Zn0.625Mg0.375O–Mg0.125Cd0.125Zn0.75O heterointerface, (0001) orientation, at the in-plane lattice constant of Cd0.0625Zn0.9375O; ML-HSE06 with spin–orbit coupling (remark: this method failed a lab check); band offset CBM(Mg0.125Cd0.125Zn0.75O) − CBM(Mg0.375Zn0.625O) -0.7 eV
In0.125Al0.875As0.625Sb0.375–GaSb0.5As0.5 heterointerface, (110) orientation, at the in-plane lattice constant of Ge; ML-HSE06 with spin–orbit coupling (remark: this method failed a lab check); band offset VBM(In0.125Al0.875As0.625Sb0.375) − VBM(GaAs0.5Sb0.5) -0.4 eV
a-Ge0.18As0.47Te0.35; ML-r2SCAN+D3 (remark: a learned potential made the glass); form. energy 0.1 eV/atom
Ni(111)/Bi2O3(−101) (bismite structure) interface; ML-r2SCAN+rVV10 with HSE06 band edges; n-type barrier height 1.5 eV
K2Na2CeO4 [#12], neutral oxygen vacancy, O-rich regime; ML-r2SCAN; energy of formation 5.2 eV
Sr6YAlCd7Sn7 [#123]; ML-r2SCAN; free-carrier plasma frequency 3.3 eV
RaAl2Si2O8 [P-3], interstitial O; ML-r2SCAN with HSE06 band edges (remark: further charges may be stable); (0/-) acceptor level above the valence band 3.2 eV
Li2PbS3 [Cmc21], (110) surface; ML-r2SCAN; surface formation energy 0.3 J/m^2